Surrogate-model predictions

crystal & method & remark & ideal work of separation (W$_{sep}$) [J/m²] \\
\hline
cubic Ge(110)/tetragonal Sr$_{3}$Ti$_{2}$O$_{7}$(001) & surrogate r2SCAN+rVV10 & - & 0.77 \\
Fm-3m BaS(100) on Fm-3m Li2Te(110) & surrogate r2SCAN+rVV10 & - & 0.58 \\
cubic TbAs(100)/cubic HoTe(100) & surrogate r2SCAN+rVV10 & - & 1.39 \\
cubic YPt$_{3}$(111)/tetragonal AlGaAs$_{2}$(100) [zincblende (110)] & surrogate r2SCAN+rVV10 & this method failed a lab check: work of separation & 2.18 \\
orthorhombic Zr$_{3}$AlN(001)/hexagonal Ta$_{2}$GaC(0001) & surrogate r2SCAN+rVV10 & - & 3.88 \\
cubic LuRh$_{2}$(110)/cubic Bi$_{2}$Ru$_{2}$O$_{7}$(110) & surrogate r2SCAN+rVV10 & - & 3.63 \\
orthorhombic NbB(111)/orthorhombic Y$_{3}$Ge$_{5}$(011) & surrogate r2SCAN+rVV10 & - & 3.05 \\
hexagonal Ru(10$\bar{1}$0)/orthorhombic Ni$_{2}$Ge(001) & surrogate r2SCAN+rVV10 & - & 4.33 \\
I4/mcm W5Si3(100) on Fm-3m TbN(100) & surrogate r2SCAN+rVV10 & this method failed a lab check: work of separation & 2.47 \\
trigonal Ti$_{2}$O(10$\bar{1}$0)/hexagonal ScB$_{2}$(11$\bar{2}$0) & surrogate r2SCAN+rVV10 & - & 4.14 \\
tetragonal Hf$_{5}$Te$_{4}$(110)/cubic LuNiSb(110) & surrogate r2SCAN+rVV10 & this method failed a lab check: work of separation & 1.36 \\
hexagonal Li$_{3}$P(10$\bar{1}$0)/hexagonal SrCuAs(10$\bar{1}$2) & surrogate r2SCAN+rVV10 & - & 0.77 \\
hexagonal Hf(10$\bar{1}$1)/orthorhombic ZrPtGe(001) & surrogate r2SCAN+rVV10 & - & 4.25 \\
cubic Pb(100)/rhombohedral Sb(01$\bar{1}$5) & surrogate r2SCAN+rVV10 & - & 0.6 \\
orthorhombic RuB$_{2}$(001)/cubic AgCl(100) & surrogate r2SCAN+rVV10 & this method failed a lab check: work of separation & 1.68 \\
hexagonal BN(0001)/cubic SrN$_{2}$O$_{6}$(111) & surrogate r2SCAN+rVV10 & - & 0.27 \\